# ML estimates for real and hypothetical materials (not calculations)

[ML-r2SCAN with HSE06's shift] amorphous 47.1Nb2O5-35.3HfO2-17.6ZnO (mol%) (remark: a learned potential made the glass; this method failed a lab check): estimated Tauc gap = 4.25 eV
[ML-r²SCAN] Hf3Ca3SiO11 (Aem2): static dielectric constant ε0 = 19.0